Calculated results with some random noise added

Task: estimate the approximate HSE06 result for F at a site normally held by O and one Si atom in place of a host Hf atom side by side in monoclinic HfO2.
Answer: binding energy of the neutral pair 1.43 eV

Task: estimate the approximate HSE06 result for the Al_Si-V_O complex in zircon (ZrSiO4).
Answer: binding energy (positive if they attract) (Al_Si(-1) + v_O(+2) → Al_Si–v_O(+1)) 0.81 eV

Task: estimate the approximate HSE06 result for a H_i interstitial beside zinc on the silicon site in diamond cubic Si (Fd-3m).
Answer: binding energy (positive if they attract) (Zn_Si(-2) + H_i(+1) → Zn_Si–H_i(-1)) 1.72 eV

Q: What does approximate HSE06 give for Sn on Zn's site next to a vacancy of O in B4 ZnO?
A: The stabilization energy of the pair in Sn_Zn(+2) + v_O(0) → Sn_Zn–v_O(+2) is 1.23 eV.